ML-r2SCAN+U+rVV10 and HSE06 predicts that CuNbWO6 (R3) has a high-frequency dielectric constant of 6.47.

ML-r2SCAN+U and HSE06 gives BaNbO16P4SrV (#2) a high-frequency dielectric constant of 2.96.

ML-r²SCAN predicts that B6O15SiSrZn3 (#227) has an electronic dielectric permittivity εel (r2SCAN meta-GGA) of 3.18.

ML-r²SCAN predicts that Bi2S4Zn (#12) has an electronic dielectric permittivity εel (r2SCAN meta-GGA) of 9.8.

ML-HSE06 predicts that Y3Nd5O12 (I212121) has a high-frequency dielectric constant of 3.66.

ML-r2SCAN and HSE06 predicts that FLaO (#129) has a high-frequency dielectric constant of 3.26.

ML-HSE06 predicts that C15H14BrN2O3V (#7) has a high-frequency dielectric constant of 3.07.

ML-r²SCAN gives AlCuMg14O16 (#47) an electronic dielectric permittivity εel (r2SCAN meta-GGA) of 3.25.

ML-r2SCAN and r2SCAN+rVV10 gives BiInS7Th2 (#62) a high-frequency dielectric constant of 8.7.

ML-r2SCAN and HSE06 gives LaTaBPtO7 (P1) a high-frequency dielectric constant of 4.92.

ML-HSE06 gives Ba2Gd(AlO3)2Cl (P21/m) a high-frequency dielectric constant of 3.21.

ML-HSE06 gives CdZnAs4 (Pc) a high-frequency dielectric constant of 10.0.

ML-HSE06 gives La2TeTaO7F (P-1) a high-frequency dielectric constant of 3.68.

ML-HSE06, on the structure from r2SCAN predicts that LiO6SbW (#2) has a high-frequency dielectric constant of 3.95.

ML-HSE06 gives Ca2Ga2MgO6 (#200) a high-frequency dielectric constant of 3.25.

ML-HSE06 predicts that LaNO2Zr (#24) has a high-frequency dielectric constant of 5.53.

ML-r²SCAN predicts that As6BiO24Ta3 (#7) has a high-frequency dielectric constant of 3.45.

ML-HSE06 predicts that Cl3H3NSc (#2) has a high-frequency dielectric constant of 2.83.

ML-HSE06 predicts that Hf2La2O7 (#12) has a high-frequency dielectric constant of 3.29.

ML-HSE06 predicts that Ba3Ga2Si4O14 (P321) has a high-frequency dielectric constant of 2.98.

ML-r²SCAN predicts that Bi2Nb2O9Pb (#139) has an electronic dielectric permittivity εel (r2SCAN meta-GGA) of 6.47.

ML-r²SCAN gives C3CrLa2N12Zr3 (#9) an electronic dielectric permittivity εel (r2SCAN meta-GGA) of 6.83.

ML-r2SCAN and r2SCAN+rVV10 predicts that CoIn7Se12 (#9) has a high-frequency dielectric constant of 8.1.

ML-r2SCAN and r2SCAN+rVV10 predicts that AgCsTe (#51) has a high-frequency dielectric constant of 5.06.